These calculated values have been blurred a little, so none is exact.

The entry for a Mg–Zn defect pair (Mg_In–Zn_In) in bixbyite In2O3 (remark: the host may rearrange around Mg_In–Zn_In(+1); the host may rearrange around Zn_In(+1)) records the approximate r²SCAN pair binding energy (Mg_In^× + Zn_In^• ⇌ (Mg_In–Zn_In)^•, positive = bound) as 0.80 eV.
System: MgAl2S4 on Mo0.5W0.5S2; functional: approximate r2SCAN+rVV10 with HSE06 band edges; conduction band offset (MgAl2S4 relative to Mo0.5W0.5S2): about 1.3 eV.
With exchange and correlation described by approximate dielectric-dependent hybrid+SOC, the valence band offset (NaTaO3 relative to AgTa0.5Sb0.5O3) for the NaTaO3–AgTa0.5Sb0.5O3 heterointerface, (001) orientation, at the in-plane lattice constant of NaTaO3 is -0.58 eV.
Evaluating the electron barrier height shift for the boron dopant replacing silicon at site 2 of atomic plane 3 (coordinated by 4 Si) at the interface between silicon and amorphous Ti0.50Si0.50, sample 10 with approximate r2SCAN (Ansatz, on VASP's structure) gives about 0.47 eV.
Method: approximate r2SCAN+rVV10 with HSE06 band edges; property: conduction band offset (ZnIn2Te4 relative to AlSb); structure: cubic AlSb(100) covered by tetragonal ZnIn2Te4(100); value: about -0.13 eV.
Next is a Mo–vacancy defect pair (Mo_W–V_S) in 2H-WS2 (P63/mmc, No. 194), where approximate HSE puts the pair binding energy (neutral defects, positive = bound) at -0.28 eV.
Result for Ru on Ga2AsSb(001) (remark: this method failed a lab check: a barrier's change between two contacts on one III–V crystal; this method failed a lab check: a barrier's change between two nitrides or other such compounds on Si or Ge), approximate r2SCAN with HSE06 band edges level, barrier height ΦBn: 0.1 eV.
Turning to substitutional N on Ge or Si sites at the Si0.75Ge0.25/Si(001) interface (1.69×10¹⁴ cm⁻²) (remark: another sort of site lies lower; the alloy is an ordered stand-in; a nearly equal site gives another shift), the approximate r²SCAN dopant segregation energy (interface minus Si bulk) amounts to -0.1 eV.
